NaTi2SbO6 in P4mm; ML-PBEsol; G 36 GPa
FeSc in Pm-3m, (211) surface; ML-r2SCAN; E_surf 1.4 J m⁻²